Hf3Nb3Fe3Cu3Ir (P-62m) | ML-r²SCAN | mean atomic volume 15.5 Å^3/atom
TiMoV2 (Fm-3m) | ML-r²SCAN | mean atomic volume 14.9 Å^3/atom
Ba2Ac3Ir5 (C2/c) | ML-r²SCAN | mean atomic volume 28.0 Å^3/atom
Sc7Hg10Ge3Bi (P3m1) | ML-r²SCAN | mean atomic volume 22.2 Å^3/atom
TlTa2S4 (Pmc21) | ML-optB86b-vdW | mean atomic volume 21.5 Å^3/atom
Ba8La6Bi4Sb3Se7 (R-3) | ML-r²SCAN | mean atomic volume 36.6 Å^3/atom
MnGa2 (Pnma) | ML-r²SCAN | mean atomic volume 15.1 Å^3/atom
Sr2Ag5Hg5 (Pmmm) | ML-r²SCAN | mean atomic volume 23.7 Å^3/atom